formula & symmetry & case & theory & remark & energy of defect formation with the Fermi level at the gap centre [eV] \\
\hline
CaBi2Ge2O8 & P21/c & La on Ca's site, in the growth that favours it most & ML-r²SCAN with HSE06 band edges & further charges may be stable & -0.33 \\